Surrogate-model predictions

formula & space group & case & functional & result \\
\hline
β-Ga2O3 & C2/m & nearest-neighbor pair of a Mo atom occupying a Ga site and C replacing an O atom & ML-HSE06 & reaction energy gain for C_O(0) + Mo_Ga(+1) → C_O–Mo_Ga(+1) 0.66 eV \\
4H-SiC & - & complex of an In_C substitution and a C_i interstitial & ML-estimated HSE06 & complex binding energy for total charge +1 2.18 eV \\
monoclinic HfO2 & - & complex of Se occupying one O site and Mn substituting for Hf at nearest-neighbour separation & ML-predicted HSE06 & binding energy (positive if they attract) (Mn_Hf(0) + Se_O(+2) → Mn_Hf–Se_O(+2)) 1.65 eV \\
monoclinic ZrO2 & - & Lu on Zr's site next to Ta on Zr's site & surrogate HSE06 & binding energy associated with Lu_Zr(0) + Ta_Zr(+1) → Lu_Zr–Ta_Zr(+1) 0.09 eV \\
alpha-Al2O3 & - & substitutional Si on the Al site next to the Cr interstitial & surrogate HSE06 & binding energy when E_F lies at the valence band's top -1.14 eV \\
wurtzite GaN & P63mc & V_N vacancy paired with a K_i interstitial & ML-HSE06 & neutral binding energy 1.35 eV \\
zinc-blende InP & F-43m & S on P's site next to Ta on In's site & surrogate HSE06 & binding energy in the neutral charge state 0.32 eV \\
HfZrO4 & Pc & arsenic in place of one hafnium atom next to strontium in place of one hafnium atom, an ordered alloy & ML-HSE06 & complex binding energy with E_F at the host's own trapped hole's level 0.33 eV \\